# A fitted model's guesses for known or invented materials (not calculations)

Calculations on lithium aluminum fluoride (Li2AlF5) [Cmcm] with ML-PBEsol+U yield a strongest infrared line of 576 cm-1. With ML-r2SCAN, we obtain for LaYSc6Al8O24 [R32] a strongest infrared line of 461 cm-1.